Estimates, from a fitted model

For each compound: ML-estimated band gap [eV]; ML-estimated highest optical phonon frequency [cm⁻¹]
monoclinic Na2As2GeSe6 [Cc], 1.78, 302
K3Nd3P4Se9.6S6.4, 2.48, 522
Mo2TeBr2, 1.47, 324
PrH2NO5, 4.56, 2954
Zn0.78Mn0.22Te, 2.23, 207
Li6ZnSe4, 3.47, 394
Zn2TeSO7, 4.59, 1112
TbSbPd, 0.21, 171
Yb2Mg3O5Cl2, 3.82, 663
La3AsCl2Se5, 2.15, 273
BiLiCs2Cl6, 3.47, 291
Ni0.2Co2.8O4, 1.40, 665
Si0.8Pt0.2C, 1.73, 956
Sc1.95Fe0.05O3, 4.50, 685
Au6K4Se5, 2.10, 241
HoFe0.74Cr0.26O3, 1.94, 684